These calculated values have been blurred a little, so none is exact

Q: What does approximate HSE06 give for substitutional Ge on the In site with the C_O substitutional defect as its nearest neighbour in bixbyite In2O3 (space group Ia-3)?
A: The binding energy, neutral complex from neutral partners is 0.68 eV.

Task: estimate the approximate HSE06 result for a Ge_Ga substitution next to Ge replacing a Ga atom in β-Ga2O3.
Answer: binding energy (positive if they attract) (Fermi level at the host's own trapped hole's level) -0.17 eV

Q: What does approximate HSE06 give for a Ge_Ga substitution next to S replacing a N atom in wurtzite GaN?
A: The pair binding energy for a Fermi level at the valence band's top is -0.91 eV.

Task: estimate the approximate HSE06 result for a single C vacancy in the first coordination shell of the V_C defect in C (space group Fd-3m).
Answer: binding energy associated with v_C(0) + v_C(+1) → v_C–v_C(+1) 4.5 eV

Task: estimate the approximate HSE06 result for a complex of calcium replacing a hafnium atom and substitutional titanium on the hafnium sublattice in monoclinic HfO2 (remark: the host may rearrange around Ca_Hf–Ti_Hf(+2); the host may rearrange around Ca_Hf(0)).
Answer: pair binding energy for a Fermi level at the host's own trapped hole's level 0.59 eV

Task: estimate the approximate HSE06 result for the B_Si-Sn_Si complex in silicon.
Answer: binding energy of the complex formed via B_Si(-1) + Sn_Si(0) → B_Si–Sn_Si(-1) 0.11 eV

Q: What does approximate HSE06 give for the P_Ge-P_Ge complex in quartz-type GeO2 (remark: the host may rearrange around P_Ge–P_Ge(0))?
A: The E_B (neutral) is 1.53 eV.

Task: estimate the approximate HSE06 result for Li in place of one Zn atom next to a missing Zn atom in cubic ZnSe (remark: Li_Zn–v_Zn can rearrange into a lower defect).
Answer: binding energy of the pair in charge state -1 0.61 eV